{"formula": "Fe₃Rb₅O₆", "sg": "I4̄2d, No. 122", "xc": "ML-HSE", "electronic permittivity": 3.27}
{"formula": "ZnF₂", "sg": "Pa3̄, No. 205", "xc": "ML-HSE", "electronic permittivity": 2.45}
{"formula": "InPTeS₃", "sg": "P1, No. 1", "xc": "ML-HSE", "electronic permittivity": 5.99}
{"formula": "La₃LiS₅", "sg": "P1̄, No. 2", "xc": "ML-r²SCAN", "electronic permittivity": 6.15}
{"formula": "Ga₅FrS₈", "sg": "P4̄2m, No. 111", "xc": "ML-r²SCAN", "electronic permittivity": 4.97}
{"formula": "CaSi4Bi4S4O11", "sg": "P-1", "xc": "ML-r²SCAN", "electronic permittivity by r2SCAN": 5.14}
{"formula": "Au₂BaSiO₄", "sg": "I222, No. 23", "xc": "ML-HSE", "electronic permittivity": 4.11}
{"formula": "Mo₃In₈Ba₁₂SO₃₆", "sg": "P3̄c1, No. 165", "xc": "ML-r²SCAN", "electronic permittivity by r2SCAN": 4.65}